Machine-learning estimates, not calculations

compound & space group & case & method & result \\
\hline
4H-SiC & - & B on C's site next to Co on Si's site & ML-HSE06 & binding energy (positive if they attract) (B_C(-1) + Co_Si(-1) → B_C–Co_Si(-2)) -0.23 eV \\
monoclinic ZrO2 & P21/c & complex of substitutional Ba on the Zr sublattice and Sr at a Zr site & surrogate HSE06 & charge-neutral pair binding energy 1.54 eV \\